Within ML-HSE06, the (301) facet of Li3CoMn2O6 [No. 5] (from the bulk band edges) is found to have an ionization potential of 5.49 eV.